- ZrO₂(001) (P4₂/nmc) on a GaP(110) (F4̄3m) substrate: ML-r²SCAN+rVV10 with HSE06 band edges ΔEv (ZrO₂ relative to GaP) -3.53 eV
- C2/m MnPS3(001) on P4/mmm Ca3BN3(110): ML-r²SCAN+rVV10 with HSE06 band edges ΔEv (MnPS₃ relative to Ca₃BN₃) -2.31 eV